# ML estimates for real and hypothetical materials (not simulated directly)

| Compound | Space group | Case | Method | Result |
|---|---|---|---|---|
| Hf2Ni on BAs(001) | - | - | ML-r2SCAN meta-GGA | γ_int 0.26 J/m² |
| NbP2O7(010) surface | Fdd2 | from the bulk band edges | ML-HSE06 hybrid DFT | valence band maximum below the vacuum level 7.35 eV |
| ZrMnS3 | R3c | neutral S vacancy (V(S)), S-rich | ML-r2SCAN+U | E_f 3.80 eV |
| MnCaZn2Se4 | P4/mmm | - | ML-r2SCAN+U | predicted energy gap 0.77 eV |